Estimated by a model fitted to DFT

crystal  symmetry  case  functional  remark  result
silicon  -  Ba substituting for Si adjacent to the Na interstitial  estimated HSE06  -  binding energy when E_F lies at the valence band's top 0.08 eV
beta-Ga2O3  C2/m  complex of the Ga vacancy and an O interstitial  surrogate HSE06  shallow levels aren't counted  transition level below conduction band (-2/-3) 1.27 eV